Learned estimates of DFT results for materials that may not exist:

| crystal | space group | functional | result |
|---|---|---|---|
| intermetallic La4InSn3 | Pmm2 | ML-r2SCAN | R at λ = 633 nm 45.0 % |
| Br1 F2 H9 O2 S11 | P1 | ML-r²SCAN with spin–orbit coupling | spin-splitting coefficient α for conduction electrons 0.0794 eV Å |